ML-r²SCAN predicts that Mn$_{2}$CoZn (P4mm, tetragonal) has a longitudinal sound speed of 5.12 km/s.
ML-r2SCAN+rVV10 gives InOAt (C2/m, monoclinic) a longitudinal sound speed of 2.72 km/s.
ML-r²SCAN predicts that Li2Pd2GeSb (P-6m2) has a longitudinal sound speed of 4.13 km/s.
ML-r²SCAN gives Mg$_{5}$AuZr$_{4}$ (P4/mmm, tetragonal) a longitudinal sound speed of 4.65 km/s.
ML-r²SCAN predicts that K$_{3}$NdTl$_{2}$ (P$\bar{3}$m1, trigonal) has a longitudinal sound speed of 2.29 km/s.
ML-r²SCAN gives Sc$_{3}$NbC$_{4}$ (R$\bar{3}$m, rhombohedral) a longitudinal sound speed of 8.88 km/s.
ML-r²SCAN gives Sr$_{2}$Ni$_{3}$Al$_{6}$ (P$\bar{6}$2m, hexagonal) a longitudinal sound speed of 5.55 km/s.
ML-r2SCAN+rVV10 gives SrScAuSe$_{3}$ (R3m, rhombohedral) a longitudinal sound speed of 3.61 km/s.
ML-r²SCAN predicts that Y$_{6}$Al$_{7}$ (R$\bar{3}$m, rhombohedral) has a longitudinal sound speed of 5.96 km/s.
ML-r²SCAN gives Ta4CoSr (P4/mcc) a longitudinal sound speed of 3.89 km/s.
ML-r²SCAN predicts that Ca$_{2}$AlIn$_{2}$GaSi$_{2}$S$_{2}$ (I$\bar{4}$m2, tetragonal) has a longitudinal sound speed of 5.09 km/s.
ML-r²SCAN gives In$_{4}$Ga$_{5}$Sn (P4/nmm, tetragonal) a longitudinal sound speed of 2.85 km/s.
ML-r2SCAN+U gives Al$_{3}$Nb(PO$_{4}$)$_{4}$ (P1, triclinic) a longitudinal sound speed of 6.07 km/s.
ML-r²SCAN gives Al2Zn15AgRu3 (P6322) a longitudinal sound speed of 5.03 km/s.
ML-r²SCAN predicts that IrPdCuSn (F$\bar{4}$3m, cubic) has a longitudinal sound speed of 4.20 km/s.
ML-r²SCAN predicts that ReOs$_{2}$Ir (Cmcm, orthorhombic) has a longitudinal sound speed of 5.84 km/s.
ML-r²SCAN gives Ni$_{6}$Ru$_{2}$ON$_{6}$ (R$\bar{3}$, rhombohedral) a longitudinal sound speed of 6.66 km/s.
ML-r2SCAN+U predicts that Tl$_{2}$TiO$_{3}$ (Pnma, orthorhombic) has a longitudinal sound speed of 2.45 km/s.
ML-r2SCAN+rVV10 gives Ni$_{3}$MgSe$_{2}$ (Immm, orthorhombic) a longitudinal sound speed of 4.78 km/s.
ML-r²SCAN gives Y$_{6}$Ag$_{5}$Bi (Immm, orthorhombic) a longitudinal sound speed of 3.81 km/s.
ML-r²SCAN predicts that PaNp4S10 (I4/m) has a longitudinal sound speed of 4.20 km/s.
ML-r²SCAN gives Cu$_{3}$Ag$_{6}$Pt$_{5}$OF$_{2}$ (Cmce, orthorhombic) a longitudinal sound speed of 3.85 km/s.
ML-r²SCAN predicts that MoIrPd (I4mm, tetragonal) has a longitudinal sound speed of 5.43 km/s.
ML-r²SCAN predicts that TmNiZn$_{2}$ (Cmcm, orthorhombic) has a longitudinal sound speed of 3.96 km/s.